ML-r²SCAN gives FrSr2Nb3O10 in P4/mmm, tetragonal an energy offset between the first and second valence bands of 0.000 eV.

ML-r²SCAN predicts that Sr3NF3 in P21/m has an energy offset between the first and second valence bands of 0.004 eV.

ML-r2SCAN+rVV10 gives C12H30O24Pr2 in P2/m an energy offset between the first and second valence bands of 0.007 eV.

ML-r²SCAN predicts that Ti3Si2Ge4N12 in P4/mmm, tetragonal has an energy offset between the first and second valence bands of 0.048 eV.